Approximate values from a learned model for possibly hypothetical materials (not simulated directly):

Calculations on Ir<sub>2</sub>Si in I4/mmm with ML-DFT (PBEsol) yield a resistivity at 300 K of 6.5 μΩ cm. With ML-DFT (PBEsol), we obtain for CeNi2 in Fd-3m a resistivity at 300 K of 35.2 μΩ cm. Calculations on Ca4Y6Al7Ir7 in Cm with ML-DFT (r2SCAN) yield a resistivity at 300 K of 94 μΩ cm. Calculations on Cu<sub>3</sub>Ba<sub>2</sub>S<sub>2</sub> in R-3m with ML-DFT (r2SCAN) yield a resistivity at 300 K of 55 μΩ cm. With ML-DFT (r2SCAN), we obtain for Y2BeGa3Co3CuSi3 in Pna21 a resistivity at 300 K of 30.5 μΩ cm. Calculations on Mg<sub>3</sub>AuSn in Pmma with ML-DFT (r2SCAN) yield a resistivity at 300 K of 13.4 μΩ cm. Calculations on TiZrAl<sub>2</sub> in Cmcm with ML-DFT (r2SCAN) yield a resistivity at 300 K of 37.4 μΩ cm. With ML-DFT (r2SCAN), we obtain for Ta<sub>3</sub>BiC in Pm-3m a resistivity at 300 K of 54 μΩ cm.